Surrogate-model predictions

Formula  Symmetry  System  Functional  Remark  (−3/−5) thermodynamic transition level above the valence band edge [eV]
monoclinic HfO2  P21/c  Sn on Hf's site next to interstitial N  ML-predicted HSE06  shallow levels aren't counted  5.12